{"formula": "PtSn on c-BN(001)", "xc": "ML-r2SCAN with HSE06 band edges", "remark": "this method failed a lab check", "electron Schottky barrier [eV]": 3.4}